Machine-learning estimates, not calculations

{"compound": "Cu3Au (111)/Ta2B (101) interface", "method": "ML-predicted r2SCAN+rVV10", "remark": "this method has passed no lab check, and failed one on pairs that react", "reversible work per unit area to separate the interface into two free surfaces [J/m2]": 3.98}
{"compound": "TmMg (100)/CoPt (001) interface", "method": "ML-predicted r2SCAN+rVV10", "work per unit area to separate the interface into two free surfaces [J/m2]": 4.48}
{"compound": "Zr5Si3 (10-10)/RbHgF3 (110) interface", "method": "ML-predicted r2SCAN+rVV10", "remark": "this method failed a lab check: work of separation", "work per unit area to separate the interface into two free surfaces [J/m2]": 4.34}
{"compound": "HoMg (110)/CaPtO3 (110) interface", "method": "ML-predicted r2SCAN+rVV10", "remark": "this method failed a lab check: work of separation", "work per unit area to separate the interface into two free surfaces [J/m2]": 5.97}
{"compound": "TmAu (110)/Ir2Si (100) interface", "method": "ML-predicted r2SCAN+rVV10", "work per unit area to separate the interface into two free surfaces [J/m2]": 3.83}
{"compound": "PtSn (10-10)/NdGa2 (10-11) interface", "method": "ML-predicted r2SCAN+rVV10", "work per unit area to separate the interface into two free surfaces [J/m2]": 1.91}
{"compound": "ZrSiS (001)/Cd (0001) interface", "method": "ML-predicted r2SCAN+rVV10", "work per unit area to separate the interface into two free surfaces [J/m2]": 0.58}
{"compound": "Ir3Ge7 (110)/Ir (111) interface", "method": "ML-predicted r2SCAN+rVV10", "work per unit area to separate the interface into two free surfaces [J/m2]": 3.51}
{"compound": "CuAu (101)/KCl (001) interface", "method": "ML-predicted r2SCAN+rVV10", "remark": "this method failed a lab check: a work of adhesion's change between two substrates", "reversible work per unit area to separate the interface into two free surfaces [J/m2]": 0.39}
{"compound": "cubic PbTiO3 (110)/KNbO3 (010) interface", "method": "ML-predicted r2SCAN+rVV10", "work per unit area to separate the interface into two free surfaces [J/m2]": 2.46}
{"compound": "Bi(0001) on YTaO4(010) (M′-fergusonite structure)", "method": "ML-predicted r2SCAN+rVV10", "remark": "this method failed a lab check: a work of adhesion's change between two substrates", "reversible work per unit area to separate the interface into two free surfaces [J/m2]": 0.36}
{"compound": "Ni (001)/ZnGa2O4 (001) interface", "method": "ML-predicted r2SCAN+rVV10", "remark": "this method failed a lab check: a work of adhesion's change between two substrates", "reversible work per unit area to separate the interface into two free surfaces [J/m2]": 1.73}
{"compound": "CrB4 (001)/Ta3AlC2 (0001) interface", "method": "ML-predicted r2SCAN+rVV10", "work per unit area to separate the interface into two free surfaces [J/m2]": 5.47}
{"compound": "Pnma TiB(001) on Fm-3m KCl(100)", "method": "ML-predicted r2SCAN+rVV10", "remark": "this method failed a lab check: work of separation", "work per unit area to separate the interface into two free surfaces [J/m2]": 0.7}
{"compound": "fcc Co (111)/CaF2 (111) interface", "method": "ML-predicted r2SCAN+rVV10", "remark": "this method failed a lab check: work of separation", "work per unit area to separate the interface into two free surfaces [J/m2]": 0.51}
{"compound": "P63/mmc C(0001) on Pm-3m YPt3(100)", "method": "ML-predicted r2SCAN+rVV10", "work per unit area to separate the interface into two free surfaces [J/m2]": 0.74}
{"compound": "cubic ZnS (110)/Ag2BaS2 (0001) interface", "method": "ML-predicted r2SCAN+rVV10", "work per unit area to separate the interface into two free surfaces [J/m2]": 0.58}
{"compound": "ZrTe3 (001)/BaAgP (0001) interface", "method": "ML-predicted r2SCAN+rVV10", "remark": "this method failed a lab check: work of separation", "work per unit area to separate the interface into two free surfaces [J/m2]": 0.8}
{"compound": "Hf3Te2 (001)/SrHfO3 (010) interface", "method": "ML-predicted r2SCAN+rVV10", "remark": "this method failed a lab check: work of separation", "work per unit area to separate the interface into two free surfaces [J/m2]": 0.45}
{"compound": "Gd2BiO2 (001)/ZnAl2O4 (100) interface", "method": "ML-predicted r2SCAN+rVV10", "remark": "this method failed a lab check: work of separation", "work per unit area to separate the interface into two free surfaces [J/m2]": 2.89}
{"compound": "Zr (10-11)/CsAu (110) interface", "method": "ML-predicted r2SCAN+rVV10", "remark": "this method failed a lab check: work of separation", "work per unit area to separate the interface into two free surfaces [J/m2]": 1.71}
{"compound": "ThIr5 (0001)/Cu (111) interface", "method": "ML-predicted r2SCAN+rVV10", "work per unit area to separate the interface into two free surfaces [J/m2]": 4.15}
{"compound": "Pm-3m LaPd3(100) on P213 CoSi(110)", "method": "ML-predicted r2SCAN+rVV10", "work per unit area to separate the interface into two free surfaces [J/m2]": 3.55}
{"compound": "Fm-3m SnF3(110) on Fm-3m SnTe(110)", "method": "ML-predicted r2SCAN+rVV10", "work per unit area to separate the interface into two free surfaces [J/m2]": 0.38}